Surrogate-model predictions

Task: estimate the ML-predicted r²SCAN+rVV10 result for a P4/nmm LiOH(001)/Ibam Ba2ZnBi2(010) stack.
Answer: work of separation (WoS) 0.47 J/m2

Task: estimate the ML-predicted r²SCAN+rVV10 result for P4/mmm TaRu(110) on I41/amd YSi2(103).
Answer: work of separation (WoS) 3.44 J/m2

Q: What does ML-predicted r²SCAN+rVV10 give for a Pnma Pd3B(110)/Pnma Ca2Sn(100) stack (remark: this method failed a lab check: work of separation)?
A: The work of separation (WoS) is 2.27 J/m2.

Task: estimate the ML-predicted r²SCAN+rVV10 result for Ca(001) bonded to HfC(110) (rock salt type) (remark: this method has passed no lab check, and failed one on pairs that react).
Answer: interfacial cleavage energy 2.72 J/m2

Q: What does ML-predicted r²SCAN+rVV10 give for a Cmmm Nb5B6(010)/P63mc BeO(11-20) stack (remark: this method failed a lab check: work of separation)?
A: The work of separation (WoS) is 2.15 J/m2.

Q: What does ML-predicted r²SCAN+rVV10 give for a Fm-3m GeTe(100)/I-42d MgGeAs2(001) stack?
A: The work of separation (WoS) is 0.83 J/m2.

Task: estimate the ML-predicted r²SCAN+rVV10 result for V(110) bonded to TiSi(210) (FeB type) (remark: this method has passed no lab check, and failed one on pairs that react).
Answer: interfacial cleavage energy 4.13 J/m2

Task: estimate the ML-predicted r²SCAN+rVV10 result for a F-43m InAs(110)/Fm-3m BaS(100) stack.
Answer: work of separation (WoS) 0.37 J/m2

Q: What does ML-predicted r²SCAN+rVV10 give for a Fm-3m TiN(100)/P4/nmm LaSF(001) stack (remark: this method failed a lab check: work of separation)?
A: The work of separation (WoS) is 0.94 J/m2.

Task: estimate the ML-predicted r²SCAN+rVV10 result for I-43d Sc4C3(100) on Pa-3 MgTe2(100).
Answer: work of separation (WoS) 2.29 J/m2

Q: What does ML-predicted r²SCAN+rVV10 give for a P42/mnm NiF2(100)/I4/mmm Na4OI2(001) stack?
A: The work of separation (WoS) is 0.48 J/m2.

Task: estimate the ML-predicted r²SCAN+rVV10 result for a Fd-3m LuRh2(100)/Fm-3m Cs2PtCl6(100) stack (remark: this method failed a lab check: work of separation).
Answer: work of separation (WoS) 0.56 J/m2

Task: estimate the ML-predicted r²SCAN+rVV10 result for a Pm-3m HoHg(100)/Fm-3m Pd(111) stack.
Answer: work of separation (WoS) 4.38 J/m2

Q: What does ML-predicted r²SCAN+rVV10 give for a P4/nmm PrSF(001)/Pna21 BiInO3(110) stack?
A: The work of separation (WoS) is 0.85 J/m2.

Q: What does ML-predicted r²SCAN+rVV10 give for a P4/mcc NbTe4(100)/I4/mcm V5Si3(100) stack?
A: The work of separation (WoS) is 2.71 J/m2.

Task: estimate the ML-predicted r²SCAN+rVV10 result for P21/m ZrTe3(001) on P6/mmm LaGa2(10-12).
Answer: work of separation (WoS) 1.29 J/m2

Q: What does ML-predicted r²SCAN+rVV10 give for a P4/mmm PdHg(111)/Pmmn CrSBr(001) stack (remark: this method failed a lab check: work of separation)?
A: The work of separation (WoS) is 0.44 J/m2.

Task: estimate the ML-predicted r²SCAN+rVV10 result for Cd(0001) bonded to LiCl(110) (rock salt type) (remark: this method failed a lab check: a work of adhesion's change between two substrates).
Answer: interfacial cleavage energy 0.33 J/m2

Task: estimate the ML-predicted r²SCAN+rVV10 result for a Pm-3m YbHg(110)/Fm-3m YSb(100) stack.
Answer: work of separation (WoS) 1.25 J/m2

Q: What does ML-predicted r²SCAN+rVV10 give for Pm-3n V3Si(110) on Fd-3m SrPd2(111)?
A: The work of separation (WoS) is 2.78 J/m2.

Q: What does ML-predicted r²SCAN+rVV10 give for Ba(110) on Hf-ended HfB2(0001) (aluminium diboride structure) (remark: this method has passed no lab check, and failed one on pairs that react)?
A: The interfacial cleavage energy is 1.8 J/m2.

Q: What does ML-predicted r²SCAN+rVV10 give for a 6H SiC(0001)B/R-3m RbHoO2(0001) stack?
A: The work of separation (WoS) is 0.8 J/m2.

Q: What does ML-predicted r²SCAN+rVV10 give for P63/mmc NiSb(0001) on I4/mcm Ta2Si(112)?
A: The work of separation (WoS) is 4.3 J/m2.

Q: What does ML-predicted r²SCAN+rVV10 give for a Fm-3m Ca(110)/Pnma GdGaO3(100) stack (remark: this method failed a lab check: work of separation)?
A: The work of separation (WoS) is 1.56 J/m2.

Task: estimate the ML-predicted r²SCAN+rVV10 result for Cmcm CaTi2O4(001) on Pm-3m AuZn(100).
Answer: work of separation (WoS) 1.73 J/m2

Q: What does ML-predicted r²SCAN+rVV10 give for a F-43m GaAs(110)/Fd-3m C(110) stack?
A: The work of separation (WoS) is 2.35 J/m2.

Q: What does ML-predicted r²SCAN+rVV10 give for a Pmmn Cu3Ge(100)/P63/mmc AgCoO2(10-10) stack (remark: this method failed a lab check: work of separation)?
A: The work of separation (WoS) is 1.19 J/m2.

Task: estimate the ML-predicted r²SCAN+rVV10 result for a R-3c Ni3C(10-14)/C2/m MgV2O6(10-1) stack (remark: this method failed a lab check: work of separation).
Answer: work of separation (WoS) 1.71 J/m2

Q: What does ML-predicted r²SCAN+rVV10 give for a R-3 Mo3Te4(11-20)/P63/mmc Ru(10-10) stack?
A: The work of separation (WoS) is 2.43 J/m2.

Task: estimate the ML-predicted r²SCAN+rVV10 result for Ir(111) on W-ended WC(0001) (tungsten carbide structure) (remark: this method has passed no lab check, and failed one on pairs that react).
Answer: interfacial cleavage energy 6.11 J/m2

Q: What does ML-predicted r²SCAN+rVV10 give for a Fm-3m ErAs(100)/Pm-3m PaIr3(100) stack?
A: The work of separation (WoS) is 3.57 J/m2.

Task: estimate the ML-predicted r²SCAN+rVV10 result for a Pm-3m NdCd(111)/I4/mmm MoSi2(001) stack.
Answer: work of separation (WoS) 2.7 J/m2